These calculated values have been blurred a little, so none is exact

With approximate HSE, we obtain for Ge on Ga's site next to Mg on Ga's site in wurtzite GaN [P63mc] a binding energy (positive if they attract) (Ge_Ga(+1) + Mg_Ga(-1) → Ge_Ga–Mg_Ga(0)) of 1.08 eV.
With approximate HSE, we obtain for the Sc-vacancy pair (Sc_Si–V_Si) in 4H-silicon carbide (remark: Sc_Si–v_Si(0) can rearrange into a lower defect; the host may rearrange around Sc_Si–v_Si(0); Sc_Si–v_Si(-1) can rearrange into a lower defect; Sc_Si–v_Si can rearrange into a lower defect) a transition level above valence band (0/-1) of 1.44 eV.
Calculations on the Al-F pair (Al_Mg–F_O) in MgO (magnesium oxide) with approximate HSE yield a binding energy (positive if they attract) (between neutral defects) of 0.41 eV.
Calculations on the O-vacancy pair (O_P–V_P) in GaP (gallium phosphide) with approximate HSE (remark: the host may rearrange around O_P–v_P(0); O_P–v_P(-1) can rearrange into a lower defect; the host may rearrange around O_P–v_P(-1); O_P–v_P can rearrange into a lower defect) yield a transition level above valence band (0/-1) of 1.04 eV.
With approximate r²SCAN, we obtain for Sn interstitial migration in AlN (aluminum nitride) (neutral) (remark: r2SCAN's barrier changed by +0.33 eV from the smaller supercell to the larger, so it may not be converged in the cell's size) a migration barrier (within the (0 0 1) plane) of 1.6 eV.
Calculations on Pt interstitial migration in Si (silicon) (neutral) with approximate r²SCAN yield a migration barrier (in all three dimensions) of 0.11 eV.
Calculations on the La-Ti pair (La_Hf–Ti_Hf) in hafnon (hafnium silicate) with approximate HSE yield a binding energy (positive if they attract) (La_Hf(-1) + Ti_Hf(0) → La_Hf–Ti_Hf(-1)) of -0.01 eV.
Calculations on the Ca-vacancy pair (Ca_Al–V_O) in α-alumina [R-3c, no. 167] with approximate HSE yield a binding energy (positive if they attract) (Ca_Al(0) + v_O(+2) → Ca_Al–v_O(+2)) of 1.71 eV.
Calculations on the Mg-Mg pair (Mg_C–Mg_C) in diamond (carbon) with approximate HSE yield a binding energy (positive if they attract) (Fermi level at mid-gap) of 3.97 eV.
Calculations on the C-vacancy pair (C_N–V_O) in Si2N2O (disilicon dinitride oxide) [Cmc21, no. 36] with approximate HSE yield a binding energy (positive if they attract) (C_N(-1) + v_O(0) → C_N–v_O(-1)) of -0.16 eV.
With approximate HSE, we obtain for the Ag-Si pair (Ag_Zn–Si_Zn) in ZnO (zinc oxide) a binding energy (positive if they attract) (Ag_Zn(-1) + Si_Zn(+2) → Ag_Zn–Si_Zn(+1)) of 0.9 eV.
With approximate HSE, we obtain for Ca on Zr's site next to Hf on Zr's site in monoclinic ZrO2 [P21/c] a binding energy (positive if they attract) (Ca_Zr(-2) + Hf_Zr(0) → Ca_Zr–Hf_Zr(-2)) of -0.12 eV.
Calculations on the S-vacancy pair (S_O–V_Ga) in monoclinic gallium oxide with approximate HSE (remark: S_O–v_Ga can rearrange into a lower defect; v_Ga can rearrange into a lower defect) yield a binding energy (positive if they attract) (S_O(0) + v_Ga(-3) → S_O–v_Ga(-3)) of 0.67 eV.
With approximate HSE, we obtain for the F-N pair (F_O–N_O) in InGaZnO4 (IGZO) [P2/m, no. 10] (alloy in an ordered configuration) a transition level above valence band (+3/+1) of 0.25 eV.
Calculations on C interstitial migration in ZnSe (zinc selenide) (neutral, unpaired electrons: 2) with approximate HSE (remark: If the spin changes on the way, to 0 unpaired electrons, the barrier in r2SCAN could be as low as 0.99 eV; If the spin changes on the way, to 0 unpaired electrons, the barrier in HSE06 could be as low as 0.88 eV; In r2SCAN, in the smaller cell, this record's own spin lies at only 0.86 eV at the highest saddle of the path with 0 unpaired electrons) yield a migration barrier (in all three dimensions) of 1.52 eV.
Calculations on the F-vacancy pair (F_O–V_Hf) in monoclinic hafnium oxide with approximate HSE (remark: the host may rearrange around F_O–v_Hf(-1)) yield a transition level above valence band (-1/-3) of 1.79 eV.
With approximate HSE, we obtain for the Mg-Nb pair (Mg_Ti–Nb_Ti) in anatase titanium dioxide [I41/amd, no. 141] (remark: the host may rearrange around Mg_Ti–Nb_Ti(+2); the host may rearrange around Mg_Ti–Nb_Ti(+1)) a transition level below conduction band (+2/+1) of 3.11 eV.
Calculations on As migration by the interstitial mechanism in CaF2 [Fm-3m] (fluorite-type, charge -1) with approximate r²SCAN yield a migration barrier (within the (1 1 1) plane) of 0.21 eV.
With approximate HSE, we obtain for the Al-Si pair (Al_Ge–Si_Ge) in alpha-quartz germanium dioxide a binding energy (positive if they attract) (Al_Ge(+1) + Si_Ge(0) → Al_Ge–Si_Ge(+1)) of 0.33 eV.
With approximate HSE, we obtain for S migration by the vacancy mechanism in Y2O3 [Ia-3] (bixbyite, on O's site, paired with a vacancy of O, charge +2) a migration barrier (in all three dimensions) of 3.27 eV.
Calculations on Sn interstitial migration in Sc2O3 (scandium oxide) [Ia-3, no. 206] (bixbyite, +4 charge state) with approximate HSE yield a migration barrier (in all three dimensions) of 2.43 eV.
With approximate HSE, we obtain for the P-Ti pair (P_S–Ti_Mo) in 2H-molybdenum disulfide [P63/mmc, no. 194] (remark: P_S–Ti_Mo(-3) may not be converged) a binding energy (positive if they attract) (P_S(-1) + Ti_Mo(-2) → P_S–Ti_Mo(-3)) of -1.27 eV.
With approximate HSE, we obtain for the In-H pair (In_Ge–H_i) in Ge (germanium) a binding energy (positive if they attract) (Fermi level at mid-gap) of 0.68 eV.
With approximate HSE, we obtain for the vacancy-H pair (V_O–H_i) in rhombohedral lanthanum aluminate a binding energy (positive if they attract) (v_O(+2) + H_i(+1) → v_O–H_i(+3)) of 0.06 eV.
With approximate HSE, we obtain for the C-K pair (C_O–K_i) in α-quartz silica [P3221, no. 154] (remark: C_O–K_i(+3) may not be converged; C_O–K_i(+2) may not be converged; the host may rearrange around C_O–K_i(+3)) a transition level above valence band (+3/+2) of 0.88 eV.
Calculations on the N-Na pair (N_O–Na_Cu) in cuprite cuprous oxide with approximate HSE yield a binding energy (positive if they attract) (N_O(0) + Na_Cu(0) → N_O–Na_Cu(0)) of -0.06 eV.
Calculations on the Ge-N pair (Ge_La–N_O) in hexagonal lanthanum oxide with approximate HSE (remark: Ge_La–N_O(+8) may not be converged; the host may rearrange around N_O(+7); N_O(+7) may not be converged) yield a binding energy (positive if they attract) (Ge_La(+1) + N_O(+7) → Ge_La–N_O(+8)) of 0.1 eV.
With approximate HSE, we obtain for the Ti-H pair (Ti_Hf–H_i) in ordered Hf0.5Zr0.5O2 [Pc, no. 7] (alloy in an ordered configuration) a binding energy (positive if they attract) (Ti_Hf(-2) + H_i(-1) → Ti_Hf–H_i(-3)) of 0.04 eV.
Calculations on the F-F pair (F_O–F_O) in wurtzite beryllium oxide with approximate HSE (remark: F_O–F_O(-4) may not be converged; the host may rearrange around F_O–F_O(-4); some electrons of F_O(-3) may be the host's own) yield a binding energy (positive if they attract) (F_O(-3) + F_O(-1) → F_O–F_O(-4)) of 1.11 eV.
With approximate HSE, we obtain for the As-Ga pair (As_Ga–Ga_As) in GaAs (gallium arsenide) a transition level above valence band (+1/0) of 0.71 eV.
With approximate HSE, we obtain for the Be-Mg pair (Be_B–Mg_B) in hexagonal boron nitride (remark: the host may rearrange around Be_B–Mg_B(+1); Be_B–Mg_B(0) has rearranged away from the named sites) a transition level above valence band (+1/0) of -0.25 eV.
With approximate HSE, we obtain for Al on Ti's site next to Mg on Ti's site in tetragonal SrTiO3 [I4/mcm] (remark: sensitive to the host's soft mode; the perfect host can distort, which the reference lacks) a transition level above valence band (-1/-3) of 0.72 eV.